La0.5Bi0.5Ga0.5Y0.5O3/Sr0.5Pb0.5SnO3 on SrTiO3(001) | an ML model of a dielectric-dependent hybrid with spin–orbit coupling (remark: this method failed a lab check) | hole barrier from the first layer into the second 0.32 eV
Al0.77Hf0.13Ti0.1O1.615 glass | ML-r2SCAN+rVV10 (remark: a learned potential made the glass) | formation energy -3.31 eV/atom